Output of a DFT surrogate for real and hypothetical materials:

* La3NiAl10 (Pmmm, no. 47): ML-DFT-r2SCAN R at λ = 633 nm 58.2 %
* Ta4NiGe (I422, no. 97): ML-DFT-r2SCAN R at λ = 633 nm 51.0 %